cobalt aluminide (110) in contact with calcium oxide (110) (rock salt type) was studied in ML-r²SCAN+rVV10 with HSE06 band edges, where its electron barrier equals 1.98 eV.

Pt(111) on Sc2O3(110) (bixbyite structure) was studied in ML-r²SCAN+rVV10 with HSE06 band edges, where its electron barrier equals 3.06 eV.

Within ML-r²SCAN+rVV10 with HSE06 band edges, aluminum (111) in contact with potassium magnesium fluoride (110) (cubic perovskite type) is found to have an electron barrier of 2.50 eV.

Al(111) on MgTiO3(0001) (ilmenite structure) was studied in ML-r²SCAN+rVV10 with HSE06 band edges, where its electron barrier equals 0.86 eV.

Within ML-r²SCAN+rVV10 with HSE06 band edges, Ni(001) on MgCO3(10−14) (calcite structure) is found to have an electron barrier of 2.63 eV.

rhodium (111) in contact with potassium magnesium fluoride (110) (cubic perovskite type) was studied in ML-r²SCAN+rVV10 with HSE06 band edges, where its electron barrier equals 3.83 eV.

Sr(001) on CaO(110) (rock salt structure) was studied in ML-r²SCAN+rVV10 with HSE06 band edges, where its electron barrier equals 1.12 eV.

Within ML-r²SCAN+rVV10 with HSE06 band edges, Fe(110) on C(111) (diamond structure) is found to have an electron barrier of 3.90 eV.